Machine-learning estimates, not calculations

We ran ML-predicted r²SCAN+rVV10 on orthorhombic BiNbO4 (010) with a cubic ScPt3 (111) overlayer (remark: this method failed a lab check: work of separation) and found that its ideal work of separation is 1.56 J/m². When hexagonal PdTe (10-11) with a hexagonal Lu (10-11) overlayer is calculated with ML-predicted r²SCAN+rVV10, the ideal work of separation is 3.44 J/m². When trigonal Ba3MgNb2O9 (10-12) with a hexagonal MoSe2 (0001) overlayer is calculated with ML-predicted r²SCAN+rVV10, the ideal work of separation is 0.39 J/m². When orthorhombic Ti6Ge5 (011) with an orthorhombic NiB (110) overlayer is calculated with ML-predicted r²SCAN+rVV10, the ideal work of separation is 3.89 J/m². When Fm-3m Pd(111) on P212121 BeO2H2(101) is calculated with ML-predicted r²SCAN+rVV10 (remark: this method failed a lab check: work of separation), the ideal work of separation is 0.64 J/m². When cubic RuAl (110) with a hexagonal YCo5 (0001) overlayer is calculated with ML-predicted r²SCAN+rVV10, the ideal work of separation is 4.1 J/m². We ran ML-predicted r²SCAN+rVV10 on cubic Mg3NF3 (100) with a cubic Nb (100) overlayer (remark: this method failed a lab check: work of separation) and found that its ideal work of separation is 1.31 J/m². We ran ML-predicted r²SCAN+rVV10 on cubic Pd3Sn (100) with a cubic Ir (110) overlayer and found that its ideal work of separation is 4.11 J/m². When orthorhombic BiF3 (101) with a cubic LaH2 (111) overlayer is calculated with ML-predicted r²SCAN+rVV10 (remark: this method failed a lab check: work of separation), the ideal work of separation is 2.45 J/m². When Cmcm NiB(110) on I-43d Y2C3(110) is calculated with ML-predicted r²SCAN+rVV10, the ideal work of separation is 3.27 J/m². When P-6m2 WC(11-20) on P2/c NiWO4(120) is calculated with ML-predicted r²SCAN+rVV10 (remark: this method failed a lab check: work of separation), the ideal work of separation is 2.22 J/m². We ran ML-predicted r²SCAN+rVV10 on cubic BaTe (100) with a tetragonal Y2BiO2 (001) overlayer (remark: this method failed a lab check: work of separation) and found that its ideal work of separation is 0.78 J/m². We ran ML-predicted r²SCAN+rVV10 on orthorhombic Ag3Sn (100) with a cubic Ni (111) overlayer and found that its ideal work of separation is 2.74 J/m². We ran ML-predicted r²SCAN+rVV10 on Pmmn RuB2(110) on Pnma Ru2Si(001) and found that its ideal work of separation is 4.61 J/m². When cubic YNiSb (110) with a cubic Au (111) overlayer is calculated with ML-predicted r²SCAN+rVV10 (remark: this method failed a lab check: work of separation), the ideal work of separation is 2.21 J/m². When TiSi2 (021) [Cmcm] with a cubic Li (110) overlayer is calculated with ML-predicted r²SCAN+rVV10, the ideal work of separation is 2.18 J/m². We ran ML-predicted r²SCAN+rVV10 on cubic YH2 (111) with an orthorhombic W2C (101) overlayer and found that its ideal work of separation is 2.84 J/m². When tetragonal CdZnTe2 (112) [zincblende (110)] with a cubic InTe (100) overlayer is calculated with ML-predicted r²SCAN+rVV10 (remark: this method failed a lab check: work of separation), the ideal work of separation is 0.34 J/m². We ran ML-predicted r²SCAN+rVV10 on Fddd TiGe2(010) on P-3m1 CaCd2As2(0001) (remark: this method failed a lab check: work of separation) and found that its ideal work of separation is 0.93 J/m². When cubic GeTe (110) with a tetragonal NbP (001) overlayer is calculated with ML-predicted r²SCAN+rVV10 (remark: this method failed a lab check: work of separation), the ideal work of separation is 2.7 J/m². When rhombohedral RbYS2 (11-20) with a tetragonal La2O2Te (101) overlayer is calculated with ML-predicted r²SCAN+rVV10, the ideal work of separation is 0.84 J/m². When cubic Cu (111) with a tetragonal MoSi2 (001) overlayer is calculated with ML-predicted r²SCAN+rVV10, the ideal work of separation is 3.39 J/m². When P42/mnm GeO2(100) on R-3m B6P(10-11) is calculated with ML-predicted r²SCAN+rVV10, the ideal work of separation is 3.21 J/m². We ran ML-predicted r²SCAN+rVV10 on cubic MgSc2S4 (100) with a cubic LaNi2 (100) overlayer (remark: this method failed a lab check: work of separation) and found that its ideal work of separation is 1.98 J/m².